{"compound": "Fe1 Mo2 Pt3", "space_group": "P4/mmm, no. 123", "method": "ML-r²SCAN", "plasma energy ħω_p [eV]": 4.91}
{"compound": "Ru4 Sn6 Y1", "space_group": "P-43m, no. 215", "method": "ML-r²SCAN", "plasma energy ħω_p [eV]": 1.80}